Surrogate-model predictions

| Compound | Functional | Work of separation [J/m²] |
|---|---|---|
| Pm-3m NbO(110)/Fm-3m Pd(111) junction | estimated r²SCAN+rVV10 | 2.9 |
| Pnma YF3(010)/R-3m RbSmO2(10-14) junction | estimated r²SCAN+rVV10 | 0.68 |
| R-3m NaN3(11-20)/P-3m1 HfS2(0001) junction | estimated r²SCAN+rVV10 | 0.26 |
| P-6m2 MoC(11-20)/I4/mmm TiAl3(112) junction | estimated r²SCAN+rVV10 | 4.35 |